A fitted model's guesses for known or invented materials (not simulated directly):

ML-DFT-r2SCAN run on Tl3MnCrO8 [R3m] finished: max. energy harvesting FoM = 1.0 GPa
ML-DFT-r2SCAN run on Sc2Hf3N4 [C2/m] finished: Young's modulus of elasticity = 332 GPa